At the ML-DFT (r2SCAN) level, La2NiSn3 in Pmm2 shows a reflectance (633 nm) of 51.2 %.

According to ML-DFT (r2SCAN), intermetallic Ni3Co2Pt in No. 123 has a reflectance (633 nm) of 69.2 %.

At the ML-DFT (r2SCAN) level, LiCo2 in Fd-3m shows a reflectance (633 nm) of 68.2 %.

At the ML-DFT (r2SCAN) level, the potassium rhodium indium antimonide K2Rh4InSb3 in No. 115 shows a reflectance (633 nm) of 53.5 %.